Estimates, from a fitted model

Columns: ML-estimated hardness [GPa]; ML-estimated melting temperature [K]; ML-estimated bulk modulus K [gigapascals]; ML-estimated Debye temperature [K]
Pd0.96Pt0.02Bi1.02Ag0.03Se0.9024O0.0376S0.02 2.73 984 83 180
CuEuCeSe3 1.99 1482 50.1 216
Nb3Rh0.88Co0.12 (Pm-3n) 7.6 2065 220 394
Au11Mg2 2.25 1248 143 179
Nb1.5Ni2Sn1.5 6.0 1477 148 284
Ge0.0362In0.8678Pd0.916Au0.18 3.78 1140 120 219
ScK4Se2Cl3O15 1.37 720 26.4 271
MoBaC2 7.1 1928 82 298
SbTe 0.75 846 38.0 172
Y2.98Pr0.02Ga5O12 14.9 2060 177 582
YNbNi 4.77 1363 106 230
NiPdFeMnCr 2.26 1385 132 361
Pb3Ca2 1.14 1046 36.4 148
TbKSe2 1.61 1717 39.2 236
Ga4MnTm 3.91 1266 93 323
B6Hf 23.1 2587 203 611
Cu0.05Pd0.25Pt0.75Te2 (P-3m1) 1.72 1219 64 205
Tl8Bi21As19Pb4S68 0.81 867 31.8 189
Nb2Ta4Sc2Hf2C9 24.3 3300 252 560
EuLa0.1Gd0.9AgS3 1.92 1556 58 243
Ce3Si2Sn 3.95 1706 65 245